crystal	symmetry	case	method	remark	result
Ba7Cd2Zn4Hf4O21	P21/c	-	ML-r2SCAN meta-GGA	-	electronic permittivity by r2SCAN 4.2
cubic Mg2Pd7O16	Im-3m, cubic	-	ML-HSE06 hybrid DFT	without LO-TO splitting	highest zone-center phonon 688 cm-1
single-layer phosphorene supported on Ti (0001)	-	-	ML-r²SCAN+rVV10	-	unrelaxed work of separation 5.8 J/m²
(Al2O3)0.575(SiO2)0.299(MgO)0.126 glass	-	-	ML-r2SCAN meta-GGA	a learned potential made the glass	static dielectric constant 8
monoclinic Cu2SiO3	P21, monoclinic	oxygen vacancy hopping, ion charge: -2, path: the easiest	ML-HSE06 on a learned potential's paths	-	migration barrier 0.8 eV
rhombohedral InSe (0001)/cubic Rb2S (111) interface	-	-	ML-r²SCAN+rVV10 with HSE06 band edges	-	valence offset (film less substrate) -1.0 eV
TiO2 (112) [I41/amd]/hexagonal CdSe (0001)A interface	-	-	ML-r²SCAN+rVV10 with HSE06 band edges	-	valence offset (film less substrate) -2.6 eV
orthorhombic Pd3Te2 (010) on top of cubic Ge (100)	-	-	ML-r²SCAN+rVV10 with HSE06 band edges	this method failed a lab check	electron barrier 0.7 eV